Neural-network predictions for known or invented materials (not simulated directly):

| formula | theory | smallest cross-interface atomic separation [Å] |
|---|---|---|
| Mg (10-10) [P63/mmc] on Cu (100) [Fm-3m], lattice match 3 | ML-r2SCAN+rVV10 | 2.51 |
| Ti3InN (100) [Pm-3m] on Pd5B2 (11-1) [C2/c] | ML-r2SCAN+rVV10 | 2.11 |
| Bi2Te2Se (0001) [R-3m] on Au (111) [Fm-3m] | ML-r2SCAN+rVV10 | 2.82 |
| PdCoO2 (01-12) [R-3m] on Al2O3 (100) [C2/m] | ML-r2SCAN+rVV10 | 1.94 |
| BaAg2 (011) [Imma] on SiSe2 (010) [Ibam] | ML-r2SCAN+rVV10 | 2.97 |
| Fm-3m Rh(111) on I4122 CdAs2(100) | ML-r2SCAN+rVV10 | 2.35 |
| Mo3B2 (100) [P4/mbm] on SrS (100) [Fm-3m] | ML-r2SCAN+rVV10 | 2.50 |
| Mg2GeO4 (110) [Fd-3m] on Sm2O2Te (103) [I4/mmm] | ML-r2SCAN+rVV10 | 1.87 |
| MgAs4 (100) [P41212] on Cu3PSe4 (110) [Pmn21] | ML-r2SCAN+rVV10 | 2.34 |
| CaMoO4 (112) [I41/a] on SiGe (110) [F-43m] | ML-r2SCAN+rVV10 | 1.73 |
| LaCuO2 (01-12) [R-3m] on BaCu4S3 (011) [Cmcm] | ML-r2SCAN+rVV10 | 1.93 |
| ScAl3 (111) [Pm-3m] on VH2 (110) [Fm-3m], lattice match 3 | ML-r2SCAN+rVV10 | 1.91 |